Estimated by a model fitted to DFT

Q: What does ML-estimated r2SCAN+rVV10 give for Pnma PdGe (111)/P6₃/mmc Mg (10-10)?
A: The work of interfacial separation is 2.2 J m⁻².

Q: What does ML-estimated r2SCAN+rVV10 give for P4/mmm MnIr (112)/Fd-3m La₂Zr₂O₇ (110) (remark: this method failed a lab check: work of separation)?
A: The work of interfacial separation is 1.3 J m⁻².